Crystal & Space group & Case & Method & Remark & Transition level ε(0/−) measured from the VBM [eV] \\
\hline
MgCdO$_{2}$ & Cm, No. 8 & substitutional N impurity at the O site (N$_\text{O}$) & ML-HSE06 & further charges may be stable & 2.1 \\
SrSnF$_{6}$ & Fm-3m, No. 225 & F vacancy defect (v$_\text{F}$) & ML-HSE06 & further charges may be stable & 6.1 \\
K$_{4}$ThMo$_{4}$O$_{16}$ & C2/c, No. 15 & substitutional Ho impurity at the Th site (Ho$_\text{Th}$) & ML-r2SCAN with HSE06 band edges & further charges may be stable; 4f levels left out & 1.4 \\
Ge3N4 & P31c & C on N's site & ML-HSE06 & further charges may be stable & 2.2 \\
Mg4CdS5 & I-4m2 & S vacancy & ML-r2SCAN with HSE06 band edges & further charges may be stable & 3.8 \\
Zn$_{9}$Te$_{2}$SO$_{18}$ & P2$_{1}$/c, No. 14 & native O interstitial (O$_\text{i}$) & ML-HSE06 & further charges may be stable & 2.0 \\
K$_{2}$ZrTeO$_{6}$ & Fm-3m, No. 225 & substitutional Yb impurity at the Zr site (Yb$_\text{Zr}$) & ML-r2SCAN with HSE06 band edges & further charges may be stable & 1.6 \\
RaCuScS$_{3}$ & Cmcm, No. 63 & Sc vacancy defect (v$_\text{Sc}$) & ML-HSE06 & further charges may be stable & 0.2 \\
Ba$_{2}$In$_{3}$AuO$_{8}$ & I4$_{1}$/a, No. 88 & Ba-on-Au antisite defect (Ba$_\text{Au}$) & ML-HSE06 & further charges may be stable & 0.9 \\
SiSe$_{2}$ & Ibam, No. 72 & substitutional I impurity at the Se site (I$_\text{Se}$) & ML-DD-RSH-CAM & further charges may be stable & 2.6 \\
Ag$_{2}$Ga$_{2}$Te$_{3}$S & C2, No. 5 & S vacancy defect (v$_\text{S}$) & ML-DD-RSH-CAM & further charges may be stable & 1.2 \\
In$_{2}$(CO$_{3}$)$_{3}$ & I2$_{1}$3, No. 199 & substitutional Ni impurity at the In site (Ni$_\text{In}$) & ML-HSE06 & further charges may be stable & 1.5 \\
Cd$_{4}$Te$_{3}$Se & R3m, No. 160 & substitutional N impurity at the Se site (N$_\text{Se}$) & ML-HSE06 & further charges may be stable & 0.1 \\
Hf$_{2}$N$_{2}$S & Immm, No. 71 & substitutional Sc impurity at the Hf site (Sc$_\text{Hf}$) & ML-r2SCAN with HSE06 band edges & further charges may be stable & 0.1 \\
Cu$_{2}$HgGeSeS$_{3}$ & Cm, No. 8 & substitutional Al impurity at the Ge site (Al$_\text{Ge}$) & ML-r2SCAN with HSE06 band edges & further charges may be stable & 0.0 \\
RuTe$_{2}$ & Pnnm, No. 58 & substitutional Sb impurity at the Te site (Sb$_\text{Te}$) & ML-HSE06 & further charges may be stable & 0.0 \\